Machine-learning estimates for possibly hypothetical materials (not calculations).

amorphous Tm0.8Y0.2O1.5 on 4H-SiC
functional: ML-r²SCAN with hybrid band edges
remark: a learned potential made the glass; this method failed a lab check; 4f levels left out
conduction-band edge of Tm0.8Y0.2O1.5 above that of 4H-SiC: -0.06 eV

GaN channel with a B0.6Al0.4O0.91N0.39 dielectric
functional: ML-r²SCAN with hybrid band edges
remark: a learned potential made the glass; this method failed a lab check
conduction-band edge of B0.6Al0.4O0.91N0.39 above that of GaN: 3.53 eV

Ge channel with a P2O5 dielectric
functional: ML-r²SCAN with hybrid band edges
remark: a learned potential made the glass; this method failed a lab check
conduction-band edge of P2O5 above that of Ge: 4.52 eV

3C-SiC channel with a GaScO3 dielectric
functional: ML-r²SCAN with hybrid band edges
remark: a learned potential made the glass; this method failed a lab check
conduction-band edge of GaScO3 above that of 3C-SiC: 1.58 eV

amorphous Nb0.8Y0.2O2.3 on GaSb
functional: ML-r²SCAN with hybrid band edges
remark: a learned potential made the glass; this method failed a lab check
conduction-band edge of Nb0.8Y0.2O2.3 above that of GaSb: 0.92 eV

Si channel with a Nb2O5 dielectric
functional: ML-r²SCAN with hybrid band edges
remark: a learned potential made the glass; this method failed a lab check
conduction-band edge of Nb2O5 above that of Si: 0.17 eV

InGaAs2 channel with a La0.5Tb0.5O1.09N0.27 dielectric
functional: ML-r²SCAN with hybrid band edges
remark: a learned potential made the glass; this method failed a lab check; 4f levels left out
conduction-band edge of La0.5Tb0.5O1.09N0.27 above that of InGaAs2: 2.03 eV

amorphous Ho2O3 on monolayer WS2
functional: ML-r²SCAN with hybrid band edges
remark: a learned potential made the glass; this method failed a lab check; 4f levels left out
conduction-band edge of Ho2O3 above that of WS2: 2.91 eV